Zr4MnNiS2 [Pm] / ML-r²SCAN / elastic constant C12 86 GPa
NaHgReO4 [Cmcm] / ML-r2SCAN+rVV10 / elastic constant C12 19 GPa
TiIn2Ge [P21] / ML-r²SCAN / elastic constant C12 49 GPa
Ba4Mn3O3(BO3)3(CO3) [P6_3] / ML-r2SCAN+U and HSE06 / elastic constant C12 59 GPa
TiCoPt [Cmcm] / ML-r²SCAN / elastic constant C12 154 GPa
Y6Ag2PS6 [Immm] / ML-r2SCAN+rVV10 / elastic constant C12 39 GPa
Pd3Cu5 [Cmmm] / ML-r²SCAN / elastic constant C12 154 GPa
LaMg8TaCu2Au20 [P-31m] / ML-r²SCAN / elastic constant C12 95 GPa
Y6Ga8CoGe3Pb3 [P-62m] / ML-r²SCAN / elastic constant C12 55 GPa
CaMnRhSi2 [I-4m2] / ML-r²SCAN / elastic constant C12 64 GPa
Sr3InPt3 [C2/m] / ML-r²SCAN / elastic constant C12 45 GPa
Gd2CoPtO6 [R-3] / ML-r2SCAN+U / elastic constant C12 153 GPa
Y4RhAu12 [Im-3m] / ML-r²SCAN / elastic constant C12 108 GPa
RhCoCrF6 [C2] / ML-r2SCAN+U and HSE06 / elastic constant C12 64 GPa
CrBS2 [Cc] / ML-r²SCAN / elastic constant C12 28 GPa
Au2Ni2Si [Immm] / ML-r²SCAN / elastic constant C12 153 GPa
CaLaPt2In4 [Amm2] / ML-r²SCAN / elastic constant C12 83 GPa
Ca7Co2Ni8Sb7 [P-3m1] / ML-r2SCAN+rVV10 / elastic constant C12 56 GPa
BaPdCu [P-6m2] / ML-r²SCAN / elastic constant C12 54 GPa
TiCrInSnO28 [I-4] / ML-r²SCAN / elastic constant C12 17 GPa
GeCOF6 [P1] / ML-r²SCAN / elastic constant C12 11 GPa
Sr3Al2TiO9 [P-3m1] / ML-r²SCAN / elastic constant C12 107 GPa
InGa12GePd9Au9 [I4/mmm] / ML-r²SCAN / elastic constant C12 115 GPa
C8H20Cl4N2Sn [P2_1/c] / ML-r2SCAN+rVV10 / elastic constant C12 10 GPa
C20H10Sc2O18 [P-1] / ML-r2SCAN+rVV10 / elastic constant C12 21 GPa
LiGaGeTe4 [I-4] / ML-r2SCAN+rVV10 / elastic constant C12 16 GPa
Gd3S2 [R32] / ML-r²SCAN / elastic constant C12 45 GPa
Au3SiTeBi3 [Cm] / ML-r²SCAN / elastic constant C12 42 GPa
WMoB2 [Amm2] / ML-r²SCAN / elastic constant C12 218 GPa
Sr3PdGa [C2/m] / ML-r²SCAN / elastic constant C12 18 GPa
CsMn2Ta2O7Cl [Pma2] / ML-r2SCAN+U / elastic constant C12 44 GPa
Sr2IrGa [R3m] / ML-r2SCAN+rVV10 / elastic constant C12 41 GPa